Within ML-r2SCAN meta-GGA, Na6OTe2 (space group P-3m1) is found to have a hole mass of 1.62 m₀.